Estimates, from a fitted model

For each compound: ML-estimated bulk modulus K [GPa]; ML-estimated α_L [10⁻⁶ K⁻¹]
Mn0.98Zn0.01Sr0.0099Ba0.0001CO3 = 111 13
Cl4Ge5Ni2O2 = 25.8 18
LaMn0.87Ga0.13O3 = 141 12
Al0.77Zn0.23 = 74 21
RbMn(NO2)3 = 34.6 24
ZnN2 = 80 11
LiYSe2 = 42.3 18
Zr0.4Nb0.6Ge2 = 138 11